## Cd3O2Br2 (space group P2_1/c, #14)
ML-r2SCAN results
conduction-band effective mass: 0.200 mₑ

## amorphous Zn71Si15W14 oxide
ML-r²SCAN with HSE06's shift results
remark: a learned potential made the glass; this method failed a lab check
predicted Tauc bandgap E_g: 3.75 eV

## a-SiO2-B2O3-Al2O3 (22.1 mol% B2O3 and 20.7 mol% Al2O3, balance SiO2)
ML-r²SCAN+rVV10 results
remark: a learned potential made the glass
mass density (ρ): 2.25 g/cm3

## amorphous Na2O-doped SiO2 (3.6 mol% Na2O)
ML-r2SCAN results
remark: a learned potential made the glass
static dielectric constant ε_0: 4.22